At the ML-r2SCAN level, Fe3InBi2 intermetallic [Cmcm, no. 63] shows a lowest plasmon of 15.6 eV.

According to ML-r2SCAN, La2Rh2Al intermetallic [Immm, no. 71] has a lowest plasmon of 12.0 eV.

At the ML-r2SCAN+rVV10 level, the dysprosium indium telluride Dy6InTe2 [P-62m, no. 189] shows a lowest plasmon of 14.3 eV.

At the ML-r2SCAN level, Y3Sc3Zn4Ga3Ni6Ge5 [Amm2, no. 38] shows a lowest plasmon of 15.3 eV.

According to ML-r2SCAN, CaAu2GaSn intermetallic [P4/nmm, no. 129] has a lowest plasmon of 11.8 eV.

According to ML-r2SCAN, Hf3CoRh intermetallic [P2_1/m, no. 11] has a lowest plasmon of 15.9 eV.

According to ML-r2SCAN, Y2Mg3Ag2 intermetallic [C2/m, no. 12] has a lowest plasmon of 11.0 eV.

At the ML-r2SCAN level, ScZrNiCu [F-43m] shows a lowest plasmon of 13.6 eV.

According to ML-r2SCAN, Ba2Mg6Ga2Cu19Rh3 [P-62m, no. 189] has a lowest plasmon of 10.6 eV.

According to ML-r2SCAN, TaAs3Mo4 [Pmmm, no. 47] has a lowest plasmon of 22.3 eV.

At the ML-r2SCAN level, the barium zinc gold silicide BaZnAu5Si2 [P4/mmm, no. 123] shows a lowest plasmon of 11.2 eV.

According to ML-r2SCAN, La3Ir2Rh4 intermetallic [C2/m, no. 12] has a lowest plasmon of 10.7 eV.

According to ML-r2SCAN, Ba10InAg3PdAu3 [R3, no. 146] has a lowest plasmon of 7.2 eV.

According to ML-r2SCAN, the vanadium molybdenum germanide V6Mo5Ge [Immm, no. 71] has a lowest plasmon of 17.6 eV.

According to ML-r2SCAN, the barium ruthenium germanide BaRu4Ge4 [P4_2/n, no. 86] has a lowest plasmon of 16.0 eV.

At the ML-r2SCAN level, Nd2Ga8TePSe [C2/m, no. 12] shows a lowest plasmon of 14.6 eV.

According to ML-r2SCAN, Pt2RuGa intermetallic [P4/mmm, no. 123] has a lowest plasmon of 19.3 eV.

At the ML-r2SCAN+rVV10 level, the magnesium aluminum nitride Mg2AlN2 [P-3m1, no. 164] shows a lowest plasmon of 2.9 eV.

According to ML-r2SCAN, Ti2PtIr4Sn3 intermetallic [P-4m2, no. 115] has a lowest plasmon of 16.1 eV.

According to ML-r2SCAN, Ba2CaAu4Ga3 intermetallic [P-4m2, no. 115] has a lowest plasmon of 10.3 eV.

According to ML-r2SCAN, NiSi4As4 [P1] has a lowest plasmon of 19.0 eV.

At the ML-r2SCAN level, WNi2Rh [P2/m] shows a lowest plasmon of 13.4 eV.

At the ML-r2SCAN level, InCu3 [P63/mmc] shows a lowest plasmon of 12.5 eV.

At the ML-r2SCAN level, the titanium potassium nitride Ti2KN [Cmcm, no. 63] shows a lowest plasmon of 8.6 eV.